Machine-learning estimates, not calculations

zinc-blende BAs, B vacancy directly beside Ti occupying one B site
functional: ML-estimated HSE06
association energy for Ti_B(0) + v_B(-1) → Ti_B–v_B(-1): 1.55 eV

bulk 2H-MoS2, S on Mo's site next to Sr on Mo's site
functional: ML-predicted HSE06
E_B (neutral): 1.37 eV

baddeleyite-type HfO2, extra Li atom between lattice sites and an interstitial C atom on neighbouring sites
functional: ML-predicted HSE06
binding energy (positive if they attract) (Fermi level at the conduction band's bottom): 1.18 eV

ZrN in Fm-3m, vacancy-mediated indium diffusion, rock-salt, on N's site, paired with a vacancy of N
functional: ML-estimated r2SCAN
activation energy for migration: 3.94 eV

cubic In2O3, complex of vanadium at an interstitial site and substitutional Sb on the In site
functional: ML-DFT-HSE06
remark: shallow levels aren't counted
ε(2+/+) − Ev: 2.45 eV

periclase (MgO), Al on Mg's site next to Sn on Mg's site
functional: surrogate HSE06
reaction energy gain for Al_Mg(+1) + Sn_Mg(+2) → Al_Mg–Sn_Mg(+3): -0.72 eV

HfSiO4 in I41/amd, Au(i)(0), zircon-type
functional: ML-predicted HSE06
rate-limiting migration barrier: 0.28 eV

4H-SiC, substitutional As on the C site and Ga at a site normally held by C on neighbouring sites
functional: ML-predicted HSE06
remark: shallow levels aren't counted
transition level above valence band (+2/+1): 0.36 eV

wurtzite GaN, interstitial Mn beside a F interstitial
functional: surrogate HSE06
complex binding energy with E_F at the valence band's top: 0.24 eV

Si2N2O, Sr(i), q = +2, orthorhombic
functional: surrogate r2SCAN
rate-limiting migration barrier: 1.23 eV

bulk 2H-WSe2, Si on Se's site next to Te on Se's site
functional: surrogate HSE06
remark: shallow levels aren't counted
transition level above valence band (-1/-2): 1.1 eV

AlN in P63mc, interstitial Se with charge -2, wurtzite
functional: ML-HSE06
long-range migration barrier: 1.31 eV

ZnTe in F-43m, nearest-neighbour configuration of substitutional Y on the Zn site and substitutional Sr on the Zn site
functional: ML-HSE06
remark: shallow levels aren't counted
+1/-1 thermodynamic level (from VBM): 2.14 eV

argutite (GeO2), complex of substitutional As on the Ge sublattice and a C atom at an interstitial site
functional: ML-estimated HSE06
binding energy evaluated at the conduction band's bottom: 1.58 eV

SiGe, ordered as zinc blende (the real alloy is random), single Sc atom replacing Si in the first coordination shell of P substituting for Ge
functional: ML-estimated HSE06
binding energy of the 0 complex: 0.94 eV

ZrO2, interstitial Mo carrying total charge +2, tetragonal
functional: estimated HSE06
kinetic barrier to long-range diffusion: 2.24 eV

AlAs in F-43m, W interstitial carrying total charge 0, zinc-blende
functional: ML-estimated r2SCAN
migration barrier: 1.67 eV

bixbyite Y2O3, scandium atom occupying an yttrium site paired with a nickel interstitial
functional: ML-predicted HSE06
energy gain upon Sc_Y(0) + Ni_i(-1) → Sc_Y–Ni_i(-1): 0.4 eV

α-Al2O3, C on O's site next to In on Al's site
functional: estimated HSE06
binding energy of the neutral pair: 0.4 eV

zinc-blende InP, one N atom in an interstitial position adjacent to a single Cu atom replacing In
functional: ML-estimated HSE06
pair binding energy for a Fermi level at mid-gap: 1.18 eV

diamond, complex of one Al atom in place of a host C atom and a single Na atom replacing C at nearest-neighbour separation
functional: ML-HSE06
remark: shallow levels aren't counted
ε(+2/+1) above the valence band maximum: 0.1 eV

h-BN, K in place of one B atom beside substitutional Be on the B sublattice
functional: ML-estimated HSE06
binding energy evaluated at the conduction band's bottom: -1.52 eV

TiO2 in I41/amd, Be migration by the vacancy mechanism, anatase, on Ti's site, paired with a vacancy of Ti, charge -6
functional: ML-estimated r2SCAN
hopping barrier for long-range diffusion: 1.94 eV

wurtzite BeO, Sc on Be's site next to a vacancy of Be
functional: surrogate HSE06
pair binding energy at total charge +2: 0.09 eV

α-quartz SiO2, 1NN complex of P at a site normally held by O with one Li atom in an interstitial position
functional: ML-estimated HSE06
remark: shallow levels aren't counted
transition level below conduction band (+3/+2): 7.3 eV

HfZrO4 in Pc, Lu occupying one Zr site directly beside As occupying one Hf site, an ordered alloy
functional: ML-HSE06
remark: shallow levels aren't counted
transition level above valence band (0/-2): 3.58 eV

Ga2O3 in C2/m, interstitial Al diffusion, β-phase, charge +1
functional: surrogate r2SCAN
hopping barrier for long-range diffusion: 1.19 eV

β-Si3N4 in P63/m, interstitial Na directly beside a single Ba atom replacing Si
functional: estimated HSE06
remark: shallow levels aren't counted
thermodynamic +1/0 level above the valence band: 1.29 eV

rutile SnO2, C on Sn's site next to Fe on Sn's site
functional: estimated HSE06
binding energy evaluated at mid-gap: 0.35 eV

zinc-blende GaAs, Ga on As's site next to Mn on Ga's site
functional: ML-predicted HSE06
energy released by the reaction Ga_As(0) + Mn_Ga(0) → Ga_As–Mn_Ga(0): 1.08 eV

crystalline InGaZnO4, with Ga and Zn ordered in rows, Hf replacing a Zn atom paired with an extra, interstitial Co atom
functional: ML-HSE06
remark: shallow levels aren't counted
distance of the +4/+3 level below the conduction band: 1.71 eV

TiN in Fm-3m, Hf hopping via vacancies, rock-salt, on Ti's site, paired with a vacancy of Ti
functional: estimated r2SCAN
activation energy for migration: 4.55 eV